Machine-learned estimates follow: all values approximate what the named method would give, and none is a calculation or measurement. Some random noise has been added.

The estimated r2SCAN functional places the interface segregation energy (lowest-energy interface site minus semiconductor bulk site) for the Te_Si substitutional defect at the buried interface of alpha-FeSi2-covered Si(001) (remark: an idealized interface) at about -2.33 eV.
Estimated r2SCAN puts the solute segregation energy (energy with the dopant at its preferred interface site less that with it in the semiconductor) for one Be atom in place of a host Si atom in the interfacial region of LaGe/Si(001) (remark: an idealized interface) at -1.8 eV.
We report the estimated r2SCAN bulk-to-interface transfer energy (dopant energy at the best interface site minus that in the semiconductor) for the Ir2Si/Ge(111) heterointerface hosting one As atom in place of a host Ge atom (remark: an idealized interface) as -1.4 eV.
If you need the energy of segregation (dopant at the optimal interface site minus dopant in the semiconductor) for the C interstitial at the buried interface of Zr2Ag-covered Si(001) (remark: an idealized interface), estimated r2SCAN gives -3.1 eV.
The entry for the Ti3Pt5/Si(110) interface with a substitutional Sn atom (remark: an idealized interface) records the estimated r2SCAN interfacial segregation energy (energy at the preferred interface site, taking the semiconductor interior as zero) as -0.48 eV.
With the estimated r2SCAN functional, the segregation energy per dopant atom for one Sc atom in an interstitial position at the interface between NiZn and Si(001) (remark: an idealized interface) works out to -3.0 eV.
The predicted minimum segregation energy (interface minus semiconductor interior, at the most favourable site) for As at a site normally held by Si at the buried interface of WSi2-covered SiGe(110) (remark: an idealized interface), using estimated r2SCAN, is -1.1 eV.
As for amorphous PrYO3 on Ge(001) with an interstitial Au atom at the interface (remark: an idealized interface; a learned potential made the glass), the interfacial dopant segregation energy with estimated r2SCAN comes out at -1.91 eV.
Method: estimated r2SCAN; property: interface segregation energy (referenced to the dopant inside the semiconductor, negative if the best interface site attracts it); structure: substitutional N on the Si site placed at the Ti2Cu3-on-Si(001) interface (remark: an idealized interface); value: -4.0 eV.
Here the dopant segregation energy (best interface site relative to the semiconductor interior, negative if the interface is preferred) for a substitutional As atom at the interface of Ge(111) with an overlayer of WGe2 (remark: an idealized interface) is given by estimated r2SCAN as -1.1 eV.
The short answer is that the estimated r2SCAN interface segregation energy for a substitutional Te atom located at the Si(110)/HfZn2 (relaxed from COD 7221109) boundary (remark: an idealized interface) is -2.0 eV.
The table lists the estimated r2SCAN bulk-to-interface transfer energy (dopant energy at the best interface site minus that in the semiconductor) for the amorphous Y0.8Ta0.2O1.7/SiGe3(001) interface with a substitutional Se atom (remark: an idealized interface; a learned potential made the glass) as -1.8 eV.
